Throughout this document, values are a machine-learned model's estimates of what the named functional would produce, not calculations or measurements. Some random noise has been added.

The value we adopt for the surrogate r2SCAN+rVV10 separation energy per unit area (after relaxation, impurity kept on the side that minimizes the energy) of Sb(0001)/RuB2(110) (ruthenium diboride structure) with Cl impurities at 9.9e14 cm⁻² between film and substrate (remark: this method has passed no lab check, and failed one on pairs that react) is 0.48 J/m2.
The surrogate r2SCAN result for the relaxed work of separation (cost per unit area of detaching the film, with the impurity on the more favourable face) of TiN(001) on M′-fergusonite-type YTaO4(010) with 0.11 ML of N trapped beneath the film (remark: not checked against measurements) is 0.9 J/m2.
For the Au(111)/BaO(001) (rock salt structure) interface after the addition of 3.8 B atoms per square nanometre (remark: not checked against measurements), the interfacial work of separation (both surfaces relaxed, impurity retained by the one that binds it more strongly) at the surrogate r2SCAN level of theory is 1.6 J/m².
Property: interfacial work of separation (both surfaces relaxed, impurity retained by the one that binds it more strongly); system: the Mo(110)/β-YF3-type YF3(010) junction incorporating O at a coverage of 1/3 ML (remark: not checked against measurements); surrogate r2SCAN value: 0.52 J/m².
Within surrogate r2SCAN, the relaxed interfacial work of separation for the Cd(0001)/HfO2(001) (tetragonal zirconia structure) boundary decorated with B at 1/2 monolayer coverage (remark: not checked against measurements) comes to 0.3 J/m².
The surrogate r2SCAN+rVV10 work of separation (relaxed separated slabs minus the joined interface, per unit area, with the impurity on its preferred side) for Ga(010) deposited over 6.1 Cl atoms per square nanometre on TaB(111) (CrB structure) (remark: this method has passed no lab check, and failed one on pairs that react) is about 1.19 J/m².
If surrogate r2SCAN is used for an interface holding 1.0e15 F atoms per square centimetre between NiAl(110) and WSi-ended W5Si3-type W5Si3(110) (remark: not checked against measurements), the resulting work of separation (relaxed, with the impurity staying on whichever surface gives the lower energy) is 0.2 J/m².
The separation energy per unit area (after relaxation, impurity kept on the side that minimizes the energy) for an interface holding H at 11.6 atoms per nm² between In(101) and TeO2(101) (paratellurite structure) (remark: not checked against measurements), according to surrogate r2SCAN, is 0.1 J/m².
In surrogate r2SCAN+rVV10, the work of separation (relaxed, with the impurity staying on whichever surface gives the lower energy) associated with the Tl(0001)-on-C40-type TaSi2(10-11) interface carrying an amount of C equivalent to 0.93 ML (remark: this method has passed no lab check, and failed one on pairs that react) is 0.91 J/m².
The entry for Sr-ended SrHfO3(010) (orthorhombic perovskite structure) coated with Ir(111), with Si at 6.0 atoms per nm² at the boundary (remark: this method failed a lab check: a work of adhesion's change between two substrates) records the surrogate r2SCAN+rVV10 interfacial work of separation (both surfaces relaxed, impurity retained by the one that binds it more strongly) as 2.2 J/m².
We consider the interface between Rh(111) and ZnO(10-10) (wurtzite structure) containing 3.0 N atoms per square nanometre (remark: not checked against measurements), for which the surrogate r2SCAN relaxed work of separation (cost per unit area of detaching the film, with the impurity on the more favourable face) is about 1.0 J/m².
Method: surrogate r2SCAN; property: interfacial work of separation (both surfaces relaxed, impurity retained by the one that binds it more strongly); structure: the TiN(001)/TiB(210) (FeB structure) junction incorporating 8.9 atoms/nm² of S (remark: not checked against measurements); value: 0.41 J/m2.
Density functional theory with surrogate r2SCAN+rVV10 puts the interfacial work of separation (both surfaces relaxed, impurity retained by the one that binds it more strongly) for an overlayer of NiAl(110) on ZrC(001) (rock salt structure) with B at a dose of 6.0e14 cm^-2 at the buried interface (remark: this method has passed no lab check, and failed one on pairs that react) at 3.73 J/m².
In this work, the relaxed adhesion energy (work per area to split the interface, minimized over which surface keeps the impurity) for Pt(111) on IrO2(110) (rutile structure) with F at 1/3 monolayer coverage between them (remark: this method has passed no lab check, and failed one on pairs that react) at the surrogate r2SCAN+rVV10 level is 1.33 J/m².
The surrogate r2SCAN number for the separation energy per unit area (after relaxation, impurity kept on the side that minimizes the energy) of the interface between Pb(111) and B-ended aluminium diboride-type ZrB2(0001) containing B impurities at 1.3e15 cm⁻² (remark: not checked against measurements) is 0.68 J/m2.
For rock salt-type NaF(001) coated with Cr(110), with an amount of S equivalent to 0.10 ML at the boundary (remark: this method failed a lab check: a work of adhesion's change between two substrates), surrogate r2SCAN+rVV10 gives the work of separation after relaxation as 0.41 J/m².
For the interface between Bi(0001) and NbO(110) (niobium monoxide structure) containing Cl impurities at 1.0e15 cm⁻² (remark: not checked against measurements), the surrogate r2SCAN impurity-modified work of separation is about 0.3 J/m2.
